Estimates from a network trained on simulations for materials that may not exist:

## ZnAuAl2 in #38
ML-DFT-r2SCAN results
⟨ε_2^inter⟩ (800–2500 nm): 31.5

## Y4AsTe3 in #139
ML-r²SCAN+rVV10 results
⟨ε_2^inter⟩ (800–2500 nm): 10.3

## GaLi in #225
ML-DFT-r2SCAN results
⟨ε_2^inter⟩ (800–2500 nm): 16.7

## Au7Pt4Bi6Cu3 in #12
ML-DFT-r2SCAN results
⟨ε_2^inter⟩ (800–2500 nm): 55.1